Estimated by a model fitted to DFT

ML-r2SCAN+rVV10 predicts that a fcc Co(100)/ZnSiN2(010) stack (remark: this method failed a lab check: work of separation) has a work of separation of 2.45 J m-2.